Estimates, from a fitted model

Columns: ML-estimated average volume per atom [Å³/atom]; ML-estimated polycrystalline bulk modulus [GPa]; ML-estimated room-temperature thermal conductivity [W/(m K)]
CaGaFe2F11 is 13.2 52 2.48
YH2ClS2 [P21/m] is 18.6 29.1 1.95
Sr2ErCl7 is 27 31.6 0.89
Ni0.8Pd0.2 is 11.8 183 123
GaH4NF4 [P42/mbc] is 8.7 34.5 2.84
AsBrNF is 21 11.6 1.30
BaTeMoBr2O5 is 19.4 32.1 1.02
KScSe2 is 26 44.4 2.75
La2LiMo4O16Tl is 14.3 79 1.84
CuH8WC2N2O4 is 9.5 24.0 1.83
AgTi2As3Se12 is 24 26.2 0.87
ZnWF7 is 13.5 32.7 1.95
Mn2LaP2 is 18.2 81 3.30
Yb2PtGe2 is 20 99 9.5
Ca3CdPtO6 [R-3c] is 12.8 133 1.72
Ba3RhNiO6 is 15.2 107 1.75
Zn15Ga2Ge2 is 15.9 72 41.1
Mn0.96Zn0.04O [Fm-3m] is 11.1 152 6.2
AgH9C6ClN2 [P21/c] is 10.5 13.4 1.46
Zn3H10C2S4Br2O12 is 12.2 26.1 0.94
K9N2.32Se1.68 is 32 19.0 1.34
Mn4H6S3F8O8 is 11.5 37.2 1.44
TaTlB2O6 is 13.4 56 2.04
Nd2Cd4B5H7O14 is 10.9 73 1.48
BiSeCl is 27 30.0 0.98
RbBaGaF6 [Fd-3m] is 16.0 41.6 1.63
RbAgS is 27 25.9 0.81
IrAs is 15.7 201 11.2
PbC8O6 is 14.0 19.7 3.35
Al3AsGe2Yb3 [P-62m] is 21 71 4.98
La2TeO5 is 16.7 80 1.94
AgReCl4Se2 is 25 21.3 0.88